formula  method  remark  hole barrier [eV]
Nb3Te/α-Ga2O3(11-20) interface  ML-r2SCAN with HSE06 band edges  this method failed a lab check  4.24
LaZn4/3C-SiC(110) interface  ML-r2SCAN with HSE06 band edges  this method failed a lab check  1.58
YGa6 on 3C-SiC(110)  ML-r2SCAN with HSE06 band edges  this method failed a lab check  1.52
α-FeSi2/AlGaN2(10-10) interface  ML-r2SCAN with HSE06 band edges  this method failed a lab check  2.81